Q: What does ML-r2SCAN meta-GGA give for MgBeBi2S5 (space group P-1)?
A: The E_f is -0.82 eV atom⁻¹.

Task: estimate the ML-r2SCAN meta-GGA result for PrHo7B32 (space group P-1).
Answer: unscreened plasma frequency 3.55 eV

Task: estimate the ML-r2SCAN+rVV10 result for Be3ZnGa4F20 (space group P-42m).
Answer: E_f -3.09 eV atom⁻¹

Q: What does ML-r2SCAN with HSE06 band edges give for the Te vacancy in MgTe2 (space group Pa-3) (remark: further charges may be stable)?
A: The ε(0/+) − Ev is 0.21 eV.